These calculated values have been blurred a little, so none is exact.

Next is substitutional As on Ge site 24 (7 Ti neighbors) in the amorphous Ti0.50(Si,Ge)0.50 contact layer on Si0.5Ge0.5 (wide sample 6), where approximate r2SCAN (VASP, relaxed, force limit: 0.01) puts the n-SBH change at -0.04 eV.
The entry for the Mo–vacancy pair moving on the Al sublattice in Al (Fm-3m, fcc) records the approximate DFT (r2SCAN) activation energy for diffusion as 2.96 eV.
The approximate r2SCAN+rVV10 with HSE06 band edges value of the valence-band offset (bottom layer minus the top layer) for SnS on PtTe2 (remark: this method failed a lab check: barrier for holes) is about 0.58 eV.
Based on approximate hybrid DFT (HSE06), the association energy (positive if bound) for n-type limit, EF = Ec for a vacancy–F defect pair (V_S–F_S) in molybdenite (MoS2) (P63/mmc) is estimated at about 0.44 eV.
For a system consisting of a vacancy of O next to interstitial H in β-Ga2O3 (C2/m) (remark: the atom fills the vacancy; at or just beyond a band edge in HSE06), the approximate hybrid DFT (HSE06) (+1/-1) charge transition level above the VBM is 4.80 eV.
